| crystal | space group | system | method | remark | result |
|---|---|---|---|---|---|
| rhombohedral Cu₃S₂ | R32, no. 155 | - | ML-r2SCAN meta-GGA | - | formation energy -0.24 eV per atom |
| TiCo2Ga on SiGe(110) | - | - | ML-r2SCAN with HSE06 band edges | this method failed a lab check | electron barrier 0.56 eV |
| tetragonal Lu₂Th₃O₉ | I4̄m2, no. 119 | - | ML-HSE06 hybrid DFT | - | static dielectric constant 25.4 |
| monoclinic dicalcium germanate | P2₁/c, no. 14 | vacant oxygen site (Vac_O) | ML-HSE06 hybrid DFT | further charges may be stable | transition level above valence band (0/-1) 5.37 eV |
| amorphous Bi₀.₅₂Ga₀.₄₃W₀.₀₅O₁.₅₈ | - | - | ML-r2SCAN meta-GGA | a learned potential made the glass | static dielectric constant 19.6 |
| junction between β-La₀.₅Al₀.₅BiO₃ and β-Ga₁.₇₅Al₀.₂₅O₃ grown on β-Al₀.₇₅In₀.₅Ga₀.₇₅O₃(001) | - | - | an ML model of a dielectric-dependent hybrid + spin-orbit coupling | this method failed a lab check | hole barrier from the first layer into the second 0.73 eV |
| Y3Au2 on InAs(110) | - | - | ML-r2SCAN with HSE06 band edges | this method failed a lab check | electron barrier -0.51 eV |
| Al2(SeO3)3 | P4/ncc | neutral Se vacancy, Se-rich | ML-r2SCAN+U | - | formation energy 5.62 eV |
| Nd3MnAlS7 | P63 | (11-21) surface | ML-r2SCAN+rVV10 | 4f levels left out | ionization potential 5.09 eV |
| InP(001) with a CuZn overlayer | - | - | ML-r2SCAN with HSE06 band edges | this method failed a lab check | electron barrier 0.38 eV |
| tetragonal NbCu₂Pt | P4/mmm, no. 123 | - | ML-r2SCAN meta-GGA | - | shear modulus 77 GPa |
| rhombohedral Ni₆V₂W₂O₁₇ | R32, no. 155 | interchange of one V atom and one W atom, charge: 0 | ML-r2SCAN+U | - | energy to exchange two nearby atoms 0.85 eV |